{"formula": "cubic BaO(100)/orthorhombic SrZnO2(001)", "xc": "ML-r2SCAN+rVV10", "remark": "this method failed a lab check", "work of separation [J/m^2]": 0.99}
{"formula": "potassium calcium magnesium antimonide K2CaMgSb2", "sg": "P-4m2", "xc": "ML-r2SCAN+rVV10", "shear modulus G [GPa]": 14.3}